Estimated by a model fitted to DFT

TiSi2 in Fddd, Mo migration by the vacancy mechanism, C54, on Si's site, paired with a vacancy of Si
functional: surrogate r2SCAN meta-GGA
migration barrier: 1.75 eV

SnO in P4/nmm, Hf interstitial migration, tetragonal, charge state +2
functional: surrogate HSE06 hybrid DFT
migration barrier: 1.33 eV

WSe2 in P63/mmc, P interstitial migration, bulk 2H, charge state 0
functional: surrogate r2SCAN meta-GGA
migration barrier: 1.06 eV

AlN, vacancy-mediated Cl diffusion on the N sublattice, charge state +3
functional: surrogate r2SCAN meta-GGA
migration barrier: 4.56 eV

Al2O3 in R-3c, As migration by the vacancy mechanism, corundum, on Al's site, paired with a vacancy of Al, charge -1
functional: surrogate HSE06 hybrid DFT
migration barrier: 2.54 eV

Cu in Fm-3m, Sb migration by the vacancy mechanism, fcc, on Cu's site, paired with a vacancy of Cu
functional: ML-predicted r2SCAN meta-GGA
migration barrier: 0.82 eV

SiC in P63mc, vacancy-mediated O diffusion on the Si sublattice, 4H, charge state +2
functional: estimated r2SCAN meta-GGA
migration barrier: 7.28 eV

Y2O3 in Ia-3, vacancy-mediated W diffusion on the Y sublattice, bixbyite, charge state 0
functional: ML-predicted r2SCAN meta-GGA
migration barrier: 3.34 eV

Ga2O3 in C2/m, Sb interstitial migration, β-phase, charge state +1
functional: ML-estimated r2SCAN meta-GGA
migration barrier: 0.52 eV

Ge, vacancy-mediated Pd diffusion on the Ge sublattice, charge state +2
functional: ML-estimated r2SCAN meta-GGA
migration barrier: 1.08 eV

TiO2 in P42/mnm, vacancy-mediated Br diffusion on the O sublattice, rutile, charge state +1
functional: surrogate r2SCAN meta-GGA
migration barrier: 2.6 eV

ZnTe, Mo interstitial migration, charge state +1
functional: surrogate HSE06 hybrid DFT
migration barrier: 1.05 eV